Neural-network predictions (not first-principles results).

NaTlS₃ [P-1] was studied in ML-r2SCAN+rVV10, where its estimated smallest direct band-gap energy Eg,dir equals 1.46 eV.
Within ML-r2SCAN+rVV10 shifted to the HSE06 gap, C₁₃H₁₅IO₄ [P1] is found to have a lowest photon energy with direct absorption coefficient α_dir ≥ 10 μm⁻¹ of 5.04 eV.
Cu2ScAlS4 [I-4] was studied in ML-r²SCAN, where its phonon free energy Fph(600 K) equals -125 meV atom⁻¹.
Within ML-r²SCAN, uranium trioxide [P2₁/c] is found to have an elastic constant C13 of 58 GPa.